Learned estimates of DFT results for real and hypothetical materials (not first-principles results).

[ML-HSE] KAs2F7 (space group P21/c): electronic permittivity = 2.21
[ML-r²SCAN] Ga₂GeO₇Ti (space group Pnnm): energy of formation = -2.32 eV/atom